Estimated by a model fitted to DFT

At the surrogate HSE06 level, Al on Zr's site next to B on Zr's site in monoclinic ZrO2 (space group P21/c) shows a complex binding energy (Al<sub>Zr</sub><sup>-1</sup> + B<sub>Zr</sub><sup>-1</sup> → (Al<sub>Zr</sub>–B<sub>Zr</sub>)<sup>-2</sup>, energy released on pairing) of 0.33 eV.
According to estimated HSE06, Be at the Al position neighboring C at the O position in corundum (Al<sub>2</sub>O<sub>3</sub>) (remark: shallow levels aren't counted) has a (-2/-3) triple acceptor level below the conduction band of 2.7 eV.
According to ML-predicted HSE06, P at the O position neighboring interstitial H in β-Ga<sub>2</sub>O<sub>3</sub> has a complex binding energy (neutral pair from neutral constituents, energy released on pairing) of 2.56 eV.
At the ML-estimated HSE06 level, Ti at the Ga position neighboring a Ga-site vacancy in zinc-blende GaAs (space group F-43m) (remark: shallow levels aren't counted) shows a (-1/-2) double acceptor level above the valence band of 0.57 eV.
At the ML-predicted HSE06 level, La on Zn's site next to a vacancy of Zn in wurtzite ZnO (space group P63mc) shows a complex binding energy (La<sub>Zn</sub><sup>+1</sup> + V<sub>Zn</sub><sup>-1</sup> → (La<sub>Zn</sub>–V<sub>Zn</sub>)<sup>0</sup>, energy released on pairing) of 1.17 eV.
According to estimated HSE06, interstitial Be neighboring interstitial Cr in β-Si<sub>3</sub>N<sub>4</sub> (space group P6<sub>3</sub>/m) has a complex binding energy (neutral pair from neutral constituents, energy released on pairing) of 1.49 eV.
At the ML-predicted HSE06 level, interstitial Na next to interstitial Na in diamond cubic Si (space group Fd-3m) shows a complex binding energy (Na<sub>i</sub><sup>+1</sup> + Na<sub>i</sub><sup>+1</sup> + 2 e⁻ → (Na<sub>i</sub>–Na<sub>i</sub>)<sup>0</sup>, energy released on pairing) of -0.03 eV.
According to ML-HSE06, interstitial B next to interstitial Na in BN (space group F-43m) has a complex binding energy (B<sub>i</sub><sup>+1</sup> + Na<sub>i</sub><sup>+1</sup> → (B<sub>i</sub>–Na<sub>i</sub>)<sup>+2</sup>, energy released on pairing) of -0.59 eV.
At the ML-estimated HSE06 level, As at the O position neighboring a Zn antisite on the Ga site in InGaZnO<sub>4</sub> (space group P2/m) (chemically ordered alloy) (remark: shallow levels aren't counted) shows a (+2/0) transition level above the valence band of 1.89 eV.
According to ML-predicted HSE06, Fe at the Zn position neighboring a Zn-site vacancy in zinc-blende ZnS (remark: shallow levels aren't counted) has a (+1/0) donor level below the conduction band of 2.79 eV.
According to estimated HSE06, In on Si's site next to N on Ge's site in zinc-blende SiGe (space group F-43m) (an ordered alloy) has a complex binding energy (In<sub>Si</sub><sup>-1</sup> + N<sub>Ge</sub><sup>+1</sup> → (In<sub>Si</sub>–N<sub>Ge</sub>)<sup>0</sup>, energy released on pairing) of 1.33 eV.
According to ML-predicted HSE06, I at the O position neighboring Re at the Zr position in zircon (ZrSiO<sub>4</sub>) has a complex binding energy (I<sub>O</sub><sup>+1</sup> + Re<sub>Zr</sub><sup>+3</sup> → (I<sub>O</sub>–Re<sub>Zr</sub>)<sup>+4</sup>, energy released on pairing) of -0.79 eV.
At the ML-estimated HSE06 level, diffusion of the Sr<sub>Ga</sub>-V<sub>Ga</sub> complex in zinc-blende GaSb (space group F-43m) (q = +2) shows a migration barrier of 1.98 eV.
According to surrogate HSE06, N at the O position neighboring Sc at the Hf position in ferroelectric orthorhombic HfO<sub>2</sub> has a complex binding energy (Fermi level at the host's own trapped hole's level, energy released on pairing) of 0.59 eV.
According to ML-estimated HSE06, C at the O position neighboring In at the Si position in sinoite (Si<sub>2</sub>N<sub>2</sub>O) has a complex binding energy (Fermi energy at the conduction band edge, energy released on pairing) of -1.39 eV.
According to estimated HSE06, Cd at the Ga position neighboring interstitial Ni in α-GaN has a complex binding energy (neutral pair from neutral constituents, energy released on pairing) of 2.26 eV.